Surrogate-model predictions

{"compound": "film of cubic Si(110) on hexagonal YCuO₂(101̄0)", "method": "ML-predicted r²SCAN+rVV10", "work of separation [J/m²]": 1.5}